interface of GaSb0.5625As0.4375 with In0.6875Al0.3125As0.0625P0.9375, strained to Zn0.625Cd0.375Se (001) | ML-HSE06+SOC (remark: this method failed a lab check) | valence band lineup (GaAs0.4375Sb0.5625 measured from In0.6875Al0.3125As0.0625P0.9375): 1.09 eV
interface of Mg0.875Hg0.125Te with Cd0.875Hg0.125Te, strained to MgTe (110) | ML-HSE06+SOC (remark: this method failed a lab check) | valence band lineup (Hg0.125Mg0.875Te measured from Hg0.125Cd0.875Te): -0.64 eV
GaAs0.6875P0.3125/Al0.1875Ga0.8125P on Al0.5Ga0.5P(001) | ML-HSE06+SOC (remark: this method failed a lab check) | valence band lineup (GaAs0.6875P0.3125 measured from Al0.1875Ga0.8125P): 0.63 eV
interface of In0.5625Al0.1875Ga0.25As0.75Sb0.25 with GaSb0.8125As0.1875, strained to GaSb (110) | ML-HSE06+SOC (remark: this method failed a lab check) | valence band lineup (In0.5625Al0.1875Ga0.25As0.75Sb0.25 measured from GaAs0.1875Sb0.8125): -0.39 eV
AlAs0.125Sb0.875/AlAs on InP(110) | ML-HSE06+SOC (remark: this method failed a lab check) | valence band lineup (AlAs0.125Sb0.875 measured from AlAs): 0.85 eV
interface of Al0.9375Ga0.0625As0.6875P0.3125 with Al0.125In0.875As, strained to GaP (110) | ML-HSE06+SOC (remark: this method failed a lab check) | valence band lineup (Al0.9375Ga0.0625As0.6875P0.3125 measured from In0.875Al0.125As): -0.99 eV
interface of In0.1875Al0.125Ga0.6875As0.75P0.25 with Al0.0625In0.9375P, strained to GaAs (110) | ML-HSE06+SOC (remark: this method failed a lab check) | valence band lineup (In0.1875Al0.125Ga0.6875As0.75P0.25 measured from In0.9375Al0.0625P): 0.16 eV
interface of Ga0.5In0.5As with InAs, strained to InP (110) | ML-HSE06+SOC (remark: this method failed a lab check) | valence band lineup (In0.5Ga0.5As measured from InAs): -0.20 eV
Si0.09375Ge0.90625/In0.75Al0.25P on Ge(110) | ML-HSE06+SOC (remark: this method failed a lab check) | valence band lineup (Si0.09375Ge0.90625 measured from In0.75Al0.25P): 0.96 eV
interface of Ge with Sn0.03125Si0.96875, strained to InAs (001) | ML-HSE06+SOC (remark: this method failed a lab check) | valence band lineup (Ge measured from Si0.96875Sn0.03125): 0.44 eV
GaP0.5625Sb0.4375/AlSb on GaSb(001) | ML-HSE06+SOC (remark: this method failed a lab check) | valence band lineup (GaP0.5625Sb0.4375 measured from AlSb): 0.27 eV
interface of Ga0.4375In0.5625As with InP, strained to In0.4375Ga0.5625As (001) | ML-HSE06+SOC (remark: this method failed a lab check) | valence band lineup (In0.5625Ga0.4375As measured from InP): 0.46 eV
AlAs0.9375Sb0.0625/Si0.46875Ge0.53125 on Hg0.3125Zn0.6875Se(110) | ML-HSE06+SOC (remark: this method failed a lab check) | valence band lineup (AlAs0.9375Sb0.0625 measured from Si0.46875Ge0.53125): -0.77 eV
interface of AlSb0.4375As0.5625 with In0.4375Al0.3125Ga0.25As, strained to InP (001) | ML-HSE06+SOC (remark: this method failed a lab check) | valence band lineup (AlAs0.5625Sb0.4375 measured from In0.4375Al0.3125Ga0.25As): 0.09 eV
interface of Al0.4375In0.5625As with In0.25Al0.625Ga0.125Sb, strained to GaSb (001) | ML-HSE06+SOC (remark: this method failed a lab check) | valence band lineup (In0.5625Al0.4375As measured from In0.25Al0.625Ga0.125Sb): -0.54 eV
interface of InP with In0.1875Al0.375Ga0.4375As, strained to GaAs (001) | ML-HSE06+SOC (remark: this method failed a lab check) | valence band lineup (InP measured from In0.1875Al0.375Ga0.4375As): -0.17 eV